A fitted model's guesses for possibly hypothetical materials (not first-principles results)

Zr (Im-3m), dilute Ti solute | ML-DFT-r2SCAN | enthalpy of solution from the pure element 0.3 eV
I4/mmm Bi2O2Se(112) on Imma MgB7(001) | ML-r2SCAN+rVV10 (remark: this method failed a lab check) | work of separation W$_{sep}$ 2.3 J/m2
Cd$_{3}$SiAg$_{6}$Ge$_{2}$Se$_{12}$ (P$\bar{1}$) | ML-r2SCAN+rVV10 (remark: without LO-TO splitting) | top zone-centre optical mode 395 cm⁻¹
hafnium titanium nitride Hf$_{2}$TiN$_{4}$ (Fd$\bar{3}$m), (100) slab | ML-r2SCAN+rVV10 | ionization potential 4.9 eV
amorphous Ge$_{0.07}$Te$_{0.37}$Se$_{0.56}$ | ML-DFT-r2SCAN (remark: a learned potential made the glass) | static dielectric constant 19
Pd(111) bonded to Re-terminated ReB$_{2}$(0001) | ML-r2SCAN+rVV10 (remark: this method failed a lab check) | work of separation W$_{sep}$ 5.0 J/m2
P-3m1 MgI2(0001) on F-43m GaN(100) | ML-r2SCAN+rVV10 with HSE06 band edges | valence band step from the substrate to the film -0.9 eV
Ca$_{15}$Nb$_{2}$Fe$_{7}$P$_{7}$O$_{46}$ (Cmcm), Ca diffusion via vacancies, ion charge: 2, path: the easiest | ML-r2SCAN+U on a learned potential's paths | migration energy 1.7 eV
strontium metasilicate (SrSiO$_{3}$) (C2/c), (110) slab, from the bulk band edges | ML-r2SCAN+U | ionization potential 6.6 eV
MnNi$_{4}$H$_{2}$Rh$_{2}$O$_{9}$ (P$\bar{1}$) | ML-r2SCAN+U | enthalpy of formation -1.2 eV atom⁻¹
amorphous Ga77P23 oxide | ML-DFT-r2SCAN (remark: a learned potential made the glass) | static dielectric constant 9
LuFe2CrO6 (P1), (-111) surface | ML-r2SCAN+U | surface energy σ 1.4 J/m2
amorphous silicon calcium aluminum oxynitride (Ca/(Si+Ca+Al) = 0.36, Al/(Si+Ca+Al) = 0.04, N/(N+O) = 0.12) | an ML model of a learned potential | ρ 2.9 g cm⁻³
interface of GaSb$_{0.8125}$As$_{0.1875}$ with AlSb, strained to In$_{0.375}$Al$_{0.4375}$Ga$_{0.1875}$Sb (001) | ML-HSE06 with spin–orbit coupling (remark: this method failed a lab check) | valence band step from the second layer to the first layer 0.5 eV
calcium in palladium at 600 K | ML-DFT-r2SCAN | GB segregation free energy -0.6 eV
interface of AlP$_{0.125}$As$_{0.875}$ with GaSb$_{0.1875}$As$_{0.8125}$, strained to GaAs (110) | ML-HSE06 with spin–orbit coupling (remark: this method failed a lab check) | valence band step from the second layer to the first layer -1.0 eV
amorphous Sn$_{0.59}$W$_{0.23}$Ga$_{0.18}$O$_{2.14}$ | ML-r2SCAN+rVV10 (remark: a learned potential made the glass) | ρ 6.3 g cm⁻³
V$_{3}$Cr deposited on amorphous Al$_{2}$O$_{3}$ | ML-DFT-r2SCAN (remark: a learned potential made the glass; this method failed a lab check) | effective work function 3.9 eV
nickel chromium niobium oxide Ni$_{3}$Cr$_{4}$NbO$_{12}$ (P1) | ML-r2SCAN+U and HSE06 | total (electronic + ionic) dielectric constant 15
silver hafnium chloride AgHfCl$_{6}$ (C2/m) | ML-r2SCAN+rVV10 | enthalpy of formation -1.5 eV atom⁻¹
Ac2IO6 (I4mm) | ML-DFT-r2SCAN | effective mass of a hole (m*$_{h}$) 5 m_0
SrMgRu (Pnma), Mg and Sr on each other's sites, charge: 0 | ML-DFT-r2SCAN | ΔE for site exchange of a nearby atom pair 1.1 eV
radium bismuth indium sulfide Ra$_{2}$BiInS$_{5}$ (Cmc2$_{1}$) | ML-r2SCAN+rVV10 | direction-averaged phonon thermal conductivity of the isotopically pure crystal at 300 K from the Boltzmann transport equation with r2SCAN 1.4 W m-1 K-1
triclinic HgSc(CO3)2 (P-1) | ML-DFT-r2SCAN | r2SCAN high-frequency relative permittivity 3.6